Estimates, from a fitted model

# ML-estimated band gap [electronvolts]; ML-estimated formation enthalpy [eV/atom]; ML-estimated average atomic volume [Å³]; ML-estimated heat conductivity [W/mK]
Sn0.9333Sr0.0491Te: 0.28 -0.36 32.1 2.38
Sr3Hf2S7: 1.75 -2.10 24.5 1.17
cubic TlAg3TiSe4 [P-43m, #215]: 1.49 -0.51 26.3 0.368
Zr0.7Ti0.3O2 [Fm-3m]: 3.59 -3.61 11.19 3.46
BaAg2SnTe4: 0.88 -0.64 32.8 0.480
Li2Si4NiO10: 5.16 -2.80 11.50 3.44
NbPbNO2: 1.59 -1.67 13.55 2.76
InAs0.98Sb0.02: 0.37 -0.29 28.0 14.5
PrCdPO: 1.99 -1.94 19.57 3.47
Ge0.2Sn0.8Se: 0.90 -0.41 26.1 0.83
Na3.75Cu0.25MgSi2Se6: 2.38 -1.08 23.9 0.77
K2.7Rb0.3CoC6N6: 5.41 -0.20 18.81 1.77
Mg5TeWO10: 3.86 -2.57 11.43 2.28
NaSb0.26Bi0.74Se2: 0.61 -0.69 26.7 0.58
GeO2.47F0.53 [Pm-3m]: 4.52 -1.41 13.13 5.1
triclinic LiInN3.4As0.6O12 [P-1, #2]: 4.31 -0.73 13.16 1.54
CdSe0.72Te0.28: 1.48 -0.66 29.4 3.15
Li2GePb0.95Hg0.05S4: 2.40 -0.89 20.7 1.24
Gd2Mn3Ge3B33: 1.38 -0.30 8.91 19.0
K2Dy2Mn3O10: 1.42 -2.55 11.61 2.72
MoS0.1Se1.9: 1.52 -0.80 19.95 23.1
Lu3Sc5O12: 5.87 -3.94 12.25 6.2
Pd0.25Ge0.75S: 1.29 -0.41 20.6 2.06
NdSc0.05Cr0.95O3: 3.10 -3.19 11.46 4.26
CdTeI: 2.03 -0.45 34.7 0.56
Be0.16Zn0.84O: 3.74 -2.00 11.12 12.2
TaSeI3: 1.05 -0.59 34.3 0.74
Ho3Al0.3Ga0.7O6: 5.49 -3.62 13.32 3.18
InP0.5Sb0.5: 0.58 -0.23 29.4 7.1
YSbS2O: 1.32 -1.84 20.6 2.10
Lu1.75Y0.25O3: 5.72 -3.90 14.12 6.6
EuZn3Ga12S22: 3.08 -1.06 21.6 2.02